A fitted model's guesses

| Formula | Functional | Remark | Electron injection barrier [eV] |
|---|---|---|---|
| amorphous Al0.7Tm0.3O1.5/Ga2AsP | ML-r2SCAN with hybrid band edges | a learned potential made the glass; this method failed a lab check; 4f levels left out | 1.84 |